ML-r2SCAN with HSE06 band edges gives an interstitial hydrogen atom (Hᵢ) in Ca(SCP)₂ in C2/c, No. 15 (remark: further charges may be stable) a (0/-1) CTL above the VBM of 1.60 eV.

ML-r2SCAN+rVV10 with HSE06 band edges gives the cesium self-interstitial (Csᵢ) in CsHgBi in Cmcm, No. 63 (remark: further charges may be stable) a (0/-1) CTL above the VBM of 0.98 eV.